Machine-learning estimates, not calculations

{"compound": "orthorhombic calcium metaborate (001) on top of orthorhombic AlO2H (100)", "method": "ML-estimated r²SCAN+rVV10", "interface separation energy [J/m^2]": 0.64}
{"compound": "I4/mmm TiAl3(001) on Pm-3m YbHg(110)", "method": "ML-estimated r²SCAN+rVV10", "interface separation energy [J/m^2]": 2.32}
{"compound": "orthorhombic nickel germanide (001) on top of tetragonal MnGa (001)", "method": "ML-estimated r²SCAN+rVV10", "interface separation energy [J/m^2]": 3.23}
{"compound": "cubic HoRh (110) on top of trigonal MgBe2N2 (10-11)", "method": "ML-estimated r²SCAN+rVV10", "remark": "this method failed a lab check: work of separation", "interface separation energy [J/m^2]": 1.33}